Learned estimates of DFT results for known or invented materials (not first-principles results).

At the ML-DFT (r2SCAN) level, a neutral oxygen vacancy defect in Y₃SiO (Pnma) (O-rich limit) shows a formation energy of 6.70 eV.
At the ML-DFT (r2SCAN) level, Zn₉In₈Ni₃Au₄ (P4/mmm) shows a shear modulus of 28.1 GPa.
According to ML-DFT (r2SCAN), a dilute As solute in Au (Fm-3m) has a heat of solution from its element of 0.94 eV.
At the ML-DFT (r2SCAN) level, Y₂Be₄ThO₄S₅(103) (P4̄m2) shows a surface energy of 0.90 J/m2.
At the ML model of the study of a defect (r2SCAN, against HSE06's band edges) level, osmium replacing silicon in SiS₂ (I4̄2d) (remark: further charges may be stable) shows a defect's formation energy in mid-gap, under the growth that favours it of 2.41 eV.
According to ML-GW (G0W0 from r2SCAN), NaMn₅S₈ (P1) has an estimated band gap of 0.71 eV.
At the ML-r2SCAN+rVV10 level, Cs₅NiAs₂(130) (Cmcm) shows a surface energy of 0.22 J/m2.
According to ML-DFT (r2SCAN), Ti₂Bi (I4/mmm) has a mean linear thermal expansion at 300 K of 10.6 ppm/K.
At the ML-r2SCAN+rVV10 level, the InSe monolayer/Bi (0001) interface shows a unrelaxed work of separation of 0.25 J/m².
At the ML-DFT (r2SCAN) level, Lu₂Ge₂O₇ (P4₁2₁2) (temperature: 300) shows a mean lattice thermal conductivity with one isotope of each element at 300 K by the Boltzmann equation in r2SCAN of 4.7 W/(m K).
At the ML-DFT (r2SCAN) level, Cr₂NiRh (Pmmn) shows a resistivity at 300 K of 36.1 μΩ cm.
According to ML-r2SCAN+rVV10, C16H15NOS (P1) has a bulk modulus of 11.5 GPa.
According to ML-DFT (r2SCAN), a-Ga₂O₃-SnO₂-ZnO-Al₂O₃ (molar ratio 31.5:43:22.8:2.7) (remark: a learned potential made the glass) has a static dielectric constant of 13.0.
According to ML-HSE06+D3, LiI (Pnma) has an estimated band gap of 5.37 eV.
At the ML-RPBE level, the (111) surface of Co6PbSi (P4/mmm) shows an adsorption energy of OOH by RPBE of 3.19 eV.
According to an ML model of a learned potential, amorphous Ge21Si7As7S53Se12 has a density of 2.66 g/cm³.